Estimated by a model fitted to DFT

monoclinic ZrO2, barium at a zirconium site next to a niobium atom occupying a zirconium site; ML-HSE06 (remark: shallow levels aren't counted); position of the +2/+1 level above the VBM: 0.54 eV
crystalline InGaZnO4, with Ga and Zn ordered in rows, K at a Ga site next to Ti at an In site; surrogate HSE06 (remark: shallow levels aren't counted); ε(0/-1) measured down from the conduction band edge: 1.93 eV
baddeleyite-type HfO2, vanadium interstitial neighboring substitutional Nb on the Hf site; ML-predicted HSE06; binding energy of the complex (E_F at the CBM, energy cost of separating the pair): 0.29 eV
h-BN (P63/mmc), Cu interstitial paired with a K atom at an interstitial site; ML-estimated HSE06 (remark: shallow levels aren't counted); energy of the +3/+2 transition above the valence band top: 0.12 eV
zinc-blende ZnTe, K_Zn-P_Te pair; estimated HSE06; binding energy (positive if they attract) (Fermi level at the valence band's top): 0.8 eV
Hf0.5Zr0.5O2 in hafnia's polar orthorhombic form, with Hf and Zr in alternate (001) planes, nearest-neighbor pair of substitutional W on the Hf sublattice and an Ag atom occupying a Zr site; ML-HSE06 (remark: shallow levels aren't counted); -4/-5 charge-state transition energy above the VBM: 5.35 eV
low quartz (SiO2), complex of Ca on the Si site and a Ga_O substitution; surrogate HSE06; complex binding energy with E_F at the valence band's top: 5.75 eV
hafnon, HfSiO4, K_Hf substitutional defect immediately neighbouring substitutional In on the Si site; estimated HSE06; complex binding energy for total charge -1: 0.61 eV
zinc-blende GaAs, Te at an As site beside Lu substituting for Ga; ML-estimated HSE06; binding energy (Fermi level at the valence band's top): 0.05 eV
diamond, complex of the P_C substitutional defect and an extra F atom between lattice sites at nearest-neighbour separation; estimated HSE06; binding energy (positive if they attract) (P_C(+1) + F_i(-1) → P_C–F_i(0)): 0.97 eV
zinc-blende GaSb, O substituting for Sb next to interstitial Sb; surrogate HSE06 (remark: shallow levels aren't counted); ε(+1/0) referenced to the valence band edge: 0 eV
beta-Si3N4, substitutional Be on the Si sublattice paired with a Ti_Si substitution; ML-predicted HSE06; charge-conserving binding energy for Be_Si(0) + Ti_Si(0) → Be_Si–Ti_Si(0): 0.4 eV
MgO (Fm-3m), C_Mg substitution next to Nb substituting for Mg; ML-estimated HSE06; binding energy associated with C_Mg(+2) + Nb_Mg(+3) → C_Mg–Nb_Mg(+5): -0.96 eV
rutile SnO2, Fe atom at an interstitial site beside La substituting for Sn; ML-predicted HSE06; binding energy (positive if they attract) (La_Sn(-1) + Fe_i(+2) → La_Sn–Fe_i(+1)): 1.29 eV
diamond cubic Si (Fd-3m), one Cl atom in an interstitial position as a nearest neighbour of the Pd_Si substitutional defect; ML-estimated HSE06 (remark: shallow levels aren't counted); energy of the +1/0 transition above the valence band top: 0.58 eV
monoclinic Ga2O3, Be occupying one Ga site and Cu substituting for Ga side by side; surrogate HSE06; binding energy (positive if they attract) (Be_Ga(+1) + Cu_Ga(+1) → Be_Ga–Cu_Ga(+2)): 0.4 eV
bulk 2H-MoS2, Nb on Mo's site next to interstitial N; ML-predicted HSE06; binding energy (attraction positive) for Nb_Mo(-1) + N_i(0) → Nb_Mo–N_i(-1): 0.19 eV
zinc-blende InP, Ge on In's site next to Re on In's site; ML-predicted HSE06 (remark: shallow levels aren't counted); +3/+2 ionization level above the VBM: 0.32 eV
ZnSe (F-43m), Nb migration by the interstitial mechanism, zinc-blende, charge +2; ML-estimated HSE06; long-range migration barrier: 1.4 eV
hexagonal La2O3 (P-3m1), nearest-neighbor pair of a hydrogen interstitial and sodium in place of one lanthanum atom; ML-estimated HSE06 (remark: shallow levels aren't counted); +1/-1 thermodynamic level (from VBM): 1.02 eV
alpha-GaN, interstitial K paired with the Si_Ga substitutional defect at nearest-neighbour distance; estimated HSE06; pair binding energy (Si_Ga(+1) + K_i(+1) → Si_Ga–K_i(+2)): -0.46 eV
zircon (ZrSiO4), Sn on Zr's site next to interstitial O; ML-HSE06; binding energy (positive if they attract) (between neutral defects): -0.03 eV
zinc-blende GaP (F-43m), Nb_Ga-Fe_i complex; ML-predicted HSE06; fixed-charge binding energy for Nb_Ga(0) + Fe_i(0) → Nb_Ga–Fe_i(0): 0.44 eV
SiGe, ordered as zinc blende (the real alloy is random), nearest-neighbor pair of P at a Ge site and Au on the Ge site; ML-estimated HSE06; pair binding energy at total charge 0: 0.55 eV